Estimates, from a fitted model

# ML-estimated total thermal conductivity [W/(m K)]; ML-estimated bulk modulus K [GPa]; ML-estimated melting temperature [K]
Tl₁₀Ta₂ZrTe₄S₈ = 0.321 26 958
AlAs₂Rb₂ = 1.07 21 1110
LaLi₂ = 13.1 21 711
InNiS₇Sm₃ = 1.15 65 1632
Ag₀.₇Na₀.₃BiSeO = 0.60 60 1076
CsSb₅S₈ = 0.85 24 848
BiCaLi = 2.63 37 1317
Sr₀.₃Cd₀.₇H₂ = 1.97 33 681